Estimated by a model fitted to DFT

F-43m SiGe(110) on Fm-3m SrTe(100)
functional: ML-r2SCAN+rVV10
work of separation: 0.52 J/m²

Mg(0001)/Nb-terminated aluminium diboride-structured NbB2(0001)
functional: ML-r2SCAN+rVV10
remark: this method has passed no lab check, and failed one on pairs that react
work of separation: 3 J/m²

tetragonal Nb5Te4(100)/tetragonal Ba3SiO5(112) interface
functional: ML-r2SCAN+rVV10
remark: this method failed a lab check: work of separation
work of separation: 0.33 J/m²

monoclinic NbSe3(001)/tetragonal Ta5Ge3(110) interface
functional: ML-r2SCAN+rVV10
work of separation: 2.48 J/m²

P6/mmm VB2(10-11) on 6H SiC(10-10)
functional: ML-r2SCAN+rVV10
remark: this method failed a lab check: work of separation
work of separation: 3 J/m²

Fm-3m Ag(111) on Pbcn Rh2S3(100)
functional: ML-r2SCAN+rVV10
remark: this method failed a lab check: work of separation
work of separation: 1.46 J/m²

Td-TaIrTe4(001)/hexagonal Sm(0001) interface
functional: ML-r2SCAN+rVV10
work of separation: 1.82 J/m²

tetragonal SnO(001)/rock-salt LiI(100) interface
functional: ML-r2SCAN+rVV10
work of separation: 0.2 J/m²

orthorhombic BaAg2(011)/orthorhombic Ba3P4(100) interface
functional: ML-r2SCAN+rVV10
remark: this method failed a lab check: work of separation
work of separation: 0.95 J/m²

fcc Cu(110)/tetragonal Hf3Si2(110) interface
functional: ML-r2SCAN+rVV10
work of separation: 4.11 J/m²

monoclinic TaSb2(20-1)/cubic LuPd(100) interface
functional: ML-r2SCAN+rVV10
work of separation: 2.64 J/m²

Fm-3m DyH2(111) on I4/mmm OsAl2(001)
functional: ML-r2SCAN+rVV10
remark: this method failed a lab check: work of separation
work of separation: 1.95 J/m²